Ce(001) on TiO2(110) (rutile structure) was studied in ML-r2SCAN+rVV10 (remark: this method failed a lab check), where its interface separation energy equals 2.90 J m⁻².

Within ML-r2SCAN+rVV10, Ir(111)/MoSi$_2$(001) (molybdenum disilicide type) (remark: this method failed a lab check) is found to have an interface separation energy of 4.96 J m⁻².

Within ML-r2SCAN+rVV10, AgMg(110)/MoN(10$\bar{1}$0) (δ-MoN type) (remark: this method failed a lab check) is found to have an interface separation energy of 1.82 J m⁻².

Pb(111)/CaZrO$_3$(001) (orthorhombic perovskite type) was studied in ML-r2SCAN+rVV10 (remark: this method failed a lab check), where its interface separation energy equals 0.54 J m⁻².

W(110)/Hf-ended SrHfO$_3$(101) (orthorhombic perovskite type) was studied in ML-r2SCAN+rVV10 (remark: this method failed a lab check), where its interface separation energy equals 1.88 J m⁻².

Within ML-r2SCAN+rVV10, Rh(001)/TiC(110) (rock salt type) (remark: this method failed a lab check) is found to have an interface separation energy of 5.43 J m⁻².

Within ML-r2SCAN+rVV10, La(111)/Ti-ended PbTiO$_3$(100) (tetragonal perovskite type) (remark: this method failed a lab check) is found to have an interface separation energy of 2.48 J m⁻².

Ir(001)/ZnO(11$\bar{2}$0) (wurtzite type) was studied in ML-r2SCAN+rVV10 (remark: this method failed a lab check), where its interface separation energy equals 2.03 J m⁻².

Within ML-r2SCAN+rVV10, Pb(001)/TiN(110) (rock salt type) (remark: this method failed a lab check) is found to have an interface separation energy of 1.54 J m⁻².

Within ML-r2SCAN+rVV10, Zn(0001)/Mg-ended KMgF$_3$(001) (cubic perovskite type) (remark: this method failed a lab check) is found to have an interface separation energy of 0.36 J m⁻².

Within ML-r2SCAN+rVV10, V(110)/YTaO$_4$($\bar{1}$11) (M′-fergusonite type) (remark: this method failed a lab check) is found to have an interface separation energy of 2.22 J m⁻².

Pd(001)/TiC(001) (rock salt type) was studied in ML-r2SCAN+rVV10 (remark: this method failed a lab check), where its interface separation energy equals 3.29 J m⁻².